Values estimated by a neural network for known or invented materials (not simulated directly)

Task: estimate the ML-HSE06 + SOC result for the InAlAs (18.75% In)–SiGe (78.125% Ge) heterointerface, strained to Si (001) (remark: this method failed a lab check).
Answer: conduction band discontinuity ΔE_c (positive if higher in Si0.21875Ge0.78125) 0.12 eV

Task: estimate the ML-HSE06 + SOC result for In0.125Ga0.875As/In0.4375Ga0.5625As on InP(001) (remark: this method failed a lab check).
Answer: conduction band discontinuity ΔE_c (positive if higher in In0.4375Ga0.5625As) -0.10 eV

Q: What does ML-HSE06 + SOC give for Si0.4375Ge0.5625/Si0.28125Ge0.71875 on Si0.75Ge0.25(110) (remark: this method failed a lab check)?
A: The conduction band discontinuity ΔE_c (positive if higher in Si0.28125Ge0.71875) is 0.03 eV.

Task: estimate the ML-HSE06 + SOC result for In0.375Al0.625As0.1875Sb0.8125/In0.3125Al0.0625Ga0.625As on InP(110) (remark: this method failed a lab check).
Answer: conduction band discontinuity ΔE_c (positive if higher in In0.3125Al0.0625Ga0.625As) -0.70 eV

Task: estimate the ML-HSE06 + SOC result for In0.0625Ga0.9375N/Mg0.0625Zn0.9375O on ZnO(10−10) (remark: this method failed a lab check).
Answer: conduction band discontinuity ΔE_c (positive if higher in Mg0.0625Zn0.9375O) -0.08 eV

Q: What does ML-HSE06 + SOC give for the HgCdTe (50% Hg)–HgCdTe (18.75% Hg) heterointerface, strained to In0.875Ga0.125Sb (001) (remark: this method failed a lab check)?
A: The conduction band discontinuity ΔE_c (positive if higher in Hg0.1875Cd0.8125Te) is 0.36 eV.

Task: estimate the ML-HSE06 + SOC result for the InAs–In0.375Ga0.625As0.5Sb0.5 heterointerface, strained to InP (001) (remark: this method failed a lab check).
Answer: conduction band discontinuity ΔE_c (positive if higher in In0.375Ga0.625As0.5Sb0.5) 0.50 eV

Task: estimate the ML-HSE06 + SOC result for the ZnSTe (37.5% Te)–GaAsP (50% P) heterointerface, strained to Al0.9375Ga0.0625P (001) (remark: this method failed a lab check).
Answer: conduction band discontinuity ΔE_c (positive if higher in GaAs0.5P0.5) 0.11 eV

Q: What does ML-HSE06 + SOC give for the GaSb–InAsSb (50% Sb) heterointerface, strained to In0.0625Al0.4375Ga0.5As0.5Sb0.5 (001) (remark: this method failed a lab check)?
A: The conduction band discontinuity ΔE_c (positive if higher in InAs0.5Sb0.5) is -0.73 eV.

Q: What does ML-HSE06 + SOC give for the InGaAs (43.75% In)–Al0.5625Ga0.4375As0.875Sb0.125 heterointerface, strained to GaAs (001) (remark: this method failed a lab check)?
A: The conduction band discontinuity ΔE_c (positive if higher in Al0.5625Ga0.4375As0.875Sb0.125) is 0.65 eV.

Q: What does ML-HSE06 + SOC give for the MgTe–ZnSe heterointerface, strained to CdS0.375Te0.625 (110) (remark: this method failed a lab check)?
A: The conduction band discontinuity ΔE_c (positive if higher in ZnSe) is -1.58 eV.

Q: What does ML-HSE06 + SOC give for the SiGe (87.5% Ge)–GaPSb (68.75% Sb) heterointerface, strained to Si0.5Ge0.5 (001) (remark: this method failed a lab check)?
A: The conduction band discontinuity ΔE_c (positive if higher in GaP0.3125Sb0.6875) is 0.03 eV.

Task: estimate the ML-HSE06 + SOC result for the InAlN (18.75% In)–AlGaN (87.5% Al) heterointerface, strained to AlN (0001) (remark: this method failed a lab check).
Answer: conduction band discontinuity ΔE_c (positive if higher in Al0.875Ga0.125N) 1.01 eV

Q: What does ML-HSE06 + SOC give for Si0.28125Ge0.71875/In0.125Ga0.875As0.75Sb0.25 on Si0.5625Ge0.4375(001) (remark: this method failed a lab check)?
A: The conduction band discontinuity ΔE_c (positive if higher in In0.125Ga0.875As0.75Sb0.25) is -0.04 eV.

Q: What does ML-HSE06 + SOC give for In0.3125Ga0.6875As/Cd0.125Zn0.875O on ZnO(0001) (remark: this method failed a lab check)?
A: The conduction band discontinuity ΔE_c (positive if higher in Cd0.125Zn0.875O) is -0.06 eV.

Q: What does ML-HSE06 + SOC give for In0.5625Ga0.4375As0.5P0.5/In0.125Al0.1875Ga0.6875As on GaAs(001) (remark: this method failed a lab check)?
A: The conduction band discontinuity ΔE_c (positive if higher in In0.125Al0.1875Ga0.6875As) is 0.19 eV.